ML-HSE06 predicts that P on Bi's site in BiPO4 [I41/amd] (remark: further charges may be stable) has an ε(+1/0) − E$_v$ of 1.46 eV.

ML-r2SCAN predicts that the (110) surface of BaFeSi4O10 [P4/ncc] has an E$_{surf}$ of 1.09 J m⁻².